Crystal & Space group & Functional & Transverse sound speed [km/s] \\
\hline
Mn3Ga2Si4 & Cmcm & ML-r2SCAN & 4.21 \\
SrSi4Mg6 & I-42m & ML-r2SCAN & 4.00 \\
K$_{4}$Pb$_{9}$ & P2$_{1}$/m & ML-r2SCAN & 1.079 \\
Mn$_{5}$Nb$_{3}$Ir$_{3}$Pt$_{3}$Au$_{8}$ & P$\bar{3}$ & ML-r2SCAN & 1.93 \\
Ba$_{4}$Ir$_{3}$O$_{10}$ & I4/mmm & ML-r2SCAN & 2.73 \\
Sr$_{3}$Al$_{2}$HfO$_{8}$ & Cm & ML-r2SCAN & 3.66 \\
CuOsF$_{6}$ & P$\bar{1}$ & ML-r2SCAN & 1.84 \\
Ba4NiGa3 & I4/mmm & ML-r2SCAN & 1.55 \\
Y$_{3}$MnTe & Pnnm & ML-r2SCAN+rVV10 & 2.44 \\
Ni$_{4}$VP$_{6}$ & R$\bar{3}$m & ML-r2SCAN & 3.86 \\
Fe$_{2}$Bi$_{6}$P$_{9}$Ir$_{3}$O$_{36}$ & P1 & ML-r2SCAN+U & 2.39 \\
La$_{5}$Y$_{2}$Hf$_{2}$Cu$_{6}$P$_{10}$ & Cm & ML-r2SCAN & 3.01 \\
Ac$_{4}$BeSe$_{3}$ & Pm$\bar{3}$m & ML-r2SCAN & 2.06 \\
Nb6VMn & I4/mmm & ML-r2SCAN & 2.18 \\
Mg$_{4}$NbRh$_{5}$ & P4/mmm & ML-r2SCAN & 2.85 \\
CaTl$_{2}$ScSe$_{4}$ & P2/m & ML-r2SCAN+rVV10 & 1.97 \\
SrCaSi$_{2}$Zn$_{2}$ & P$\bar{3}$m1 & ML-r2SCAN & 3.38 \\
LiZn$_{12}$ & I4/mmm & ML-r2SCAN & 2.27 \\
La2NbAl3 & P63/mmc & ML-r2SCAN & 2.89 \\
Mg7Sn4 & R3m & ML-r2SCAN & 2.34 \\
ScCoAu$_{5}$ & P4/mmm & ML-r2SCAN & 1.64 \\
Ga$_{2}$RhGe$_{2}$ & P4/mbm & ML-r2SCAN & 2.25 \\
Y$_{3}$Mg$_{3}$AuIrZn & R3m & ML-r2SCAN & 1.97 \\
Sr$_{6}$La$_{2}$Zn$_{3}$Rh & Pm & ML-r2SCAN & 1.59 \\